Estimates for ideal, clean interfaces

cubic LaNi2(100)/cubic TiRu(111) interface / estimated r²SCAN+rVV10 / ideal work of separation (W_sep): 3.7 J/m2
rhombohedral Ti5Al2C3(0001)/orthorhombic Zn2SnO4(101) [spinel (111)] interface / estimated r²SCAN+rVV10 (remark: this method failed a lab check: work of separation) / ideal work of separation (W_sep): 3.1 J/m2
orthorhombic FeAl6(111)/face-centered cubic Al(110) interface / estimated r²SCAN+rVV10 / ideal work of separation (W_sep): 1.8 J/m2
Re(0001)/TiSi-terminated Ti5Si3(10−11) (Mn5Si3 structure) interface / estimated r²SCAN+rVV10 (remark: this method has passed no lab check, and failed one on pairs that react) / separation work: 4 J/m2
NaCl-type TbN(100)/tetragonal Cu2CdSnS4(001) interface / estimated r²SCAN+rVV10 / ideal work of separation (W_sep): 1 J/m2
trigonal PtS2(0001)/orthorhombic Y3TaO7(110) interface / estimated r²SCAN+rVV10 / ideal work of separation (W_sep): 0.7 J/m2
full-Heusler Co2FeAl(111)/cubic ZnS(111)B interface / estimated r²SCAN+rVV10 (remark: this method failed a lab check: work of separation) / ideal work of separation (W_sep): 2.1 J/m2
cubic Ti2C(100)/tetragonal Ba2PbO4(001) interface / estimated r²SCAN+rVV10 (remark: this method failed a lab check: work of separation) / ideal work of separation (W_sep): 3.8 J/m2
hexagonal YCu5(10-10)/A15 Nb3Au(100) interface / estimated r²SCAN+rVV10 / ideal work of separation (W_sep): 3.5 J/m2
Fm-3m LaMg3(100) on P-3m1 La2O3(01-11) / estimated r²SCAN+rVV10 (remark: this method failed a lab check: work of separation) / ideal work of separation (W_sep): 1.1 J/m2
R-3 Mo3Te4(11-20) on P63/mmc PtSb(10-10) / estimated r²SCAN+rVV10 / ideal work of separation (W_sep): 0.7 J/m2
hexagonal Cr2AlC(10-10)/B1 ThSe(100) interface / estimated r²SCAN+rVV10 / ideal work of separation (W_sep): 1.5 J/m2